Surrogate-model predictions

{"formula": "corundum (Al2O3)", "case": "Cd on Al's site next to Mo on Al's site", "xc": "ML-HSE06", "remark": "shallow levels aren't counted", "ε(-2/-3) − E_V [eV]": 7.93}